Approximate values from a learned model for possibly hypothetical materials.

ML-DFT (r2SCAN) predicts that BaPd2In2 (space group P4/nmm) has an elastic constant (C66) of 6.3 GPa. ML-DFT (r2SCAN) gives tetragonal Ag3Cu4Ni2Y9 (space group #123) an elastic constant (C66) of 32.5 GPa. ML-r²SCAN+rVV10 predicts that orthorhombic Au3Pd3Se8Te4 (space group #63) has an elastic constant (C66) of 16.3 GPa. ML-DFT (r2SCAN) gives monoclinic C6In2MgZr3 (space group #12) an elastic constant (C66) of 97.5 GPa. ML-r²SCAN+rVV10 predicts that Tl2Pb2S3 (space group C2/c) has an elastic constant (C66) of 13.3 GPa. ML-DFT (r2SCAN) gives tetragonal CoTa2W (space group #123) an elastic constant (C66) of 87.4 GPa. ML-DFT (r2SCAN) gives orthorhombic B4Fe2IrRh2Sc2 (space group #69) an elastic constant (C66) of 95.9 GPa. ML-DFT (r2SCAN) predicts that NiP4O11 (space group P21/c) has an elastic constant (C66) of 35.5 GPa. ML-r²SCAN+rVV10 gives orthorhombic K2NaP (space group #63) an elastic constant (C66) of 10.1 GPa. ML-DFT (r2SCAN) predicts that Co2RuBe3 (space group C2/m) has an elastic constant (C66) of 130.8 GPa. ML-DFT (r2SCAN) predicts that tetragonal InIrNbPt (space group #119) has an elastic constant (C66) of 143.0 GPa. ML-r²SCAN+rVV10 predicts that monoclinic As16Se2Sn6Te27 (space group #12) has an elastic constant (C66) of 22.1 GPa. ML-DFT (r2SCAN) predicts that tetragonal Ir5Ti4Y (space group #123) has an elastic constant (C66) of 74.9 GPa. ML-DFT (r2SCAN) gives orthorhombic Au2Hg2Pd4Sb (space group #65) an elastic constant (C66) of 17.0 GPa. ML-DFT (r2SCAN) predicts that monoclinic As3Be2Hf2N (space group #5) has an elastic constant (C66) of 68.5 GPa. ML-r²SCAN+U gives triclinic Ca3La4O24V6 (space group #2) an elastic constant (C66) of 36.8 GPa. ML-PBEsol+U predicts that triclinic Cr2MoO6Si (space group #1) has an elastic constant (C66) of 108.5 GPa. ML-r²SCAN+rVV10 gives orthorhombic Ba2CaRh (space group #63) an elastic constant (C66) of 9.5 GPa. ML-r²SCAN+U gives orthorhombic Al6CrFeO16Sr4 (space group #42) an elastic constant (C66) of 52.9 GPa. ML-DFT (r2SCAN) predicts that tetragonal AsMo5Zn2 (space group #140) has an elastic constant (C66) of 105.5 GPa. ML-DFT (r2SCAN) gives orthorhombic Fe9Ir2P6Sn9 (space group #71) an elastic constant (C66) of 71.8 GPa. ML-r²SCAN+rVV10 gives YScO3 (space group C2/m) an elastic constant (C66) of 65.0 GPa. ML-DFT (r2SCAN) gives orthorhombic GaLa6N4 (space group #63) an elastic constant (C66) of 42.4 GPa. ML-r²SCAN+U gives monoclinic As3Co8O16 (space group #12) an elastic constant (C66) of 57.6 GPa. ML-r²SCAN+rVV10 gives monoclinic F3S2Tc (space group #7) an elastic constant (C66) of 15.2 GPa. ML-DFT (r2SCAN) gives orthorhombic RhSe (space group #62) an elastic constant (C66) of 49.7 GPa. ML-r²SCAN+U gives monoclinic Cr3Mg3O16Sn2 (space group #8) an elastic constant (C66) of 33.0 GPa. ML-DFT (r2SCAN) gives Ba3SrIn2 (space group Pmc21) an elastic constant (C66) of 10.0 GPa. ML-DFT (r2SCAN) predicts that monoclinic Ge3Hf4Si (space group #6) has an elastic constant (C66) of 82.6 GPa. ML-DFT (r2SCAN) predicts that monoclinic As3Ge2PZn2 (space group #5) has an elastic constant (C66) of 58.4 GPa. ML-DFT (r2SCAN) gives orthorhombic AlCuHf (space group #38) an elastic constant (C66) of 86.2 GPa. ML-DFT (r2SCAN) predicts that tetragonal CuGa2Sn2 (space group #139) has an elastic constant (C66) of 18.0 GPa.